Approximate values from a learned model for known or invented materials.

[ML-DFT (r2SCAN)] Bi3Ni4 in R3: size of the spin polarisation at Fermi level = 5.8 %
[ML-r²SCAN+rVV10 with HSE06 band edges] P31c Si3N4(10-10) on R-3m KPrS2(0001) (remark: 4f levels left out): conduction offset (film less substrate) = 2.75 eV
[ML-r²SCAN+rVV10] Ga2Te5 in Cc, (010) surface: tensile surface stress averaged over directions = 0.09 N/m
[ML-r²SCAN+rVV10] Ag(001) on ζ-Fe2N-structured W2C(101): spacing = 1.97 Å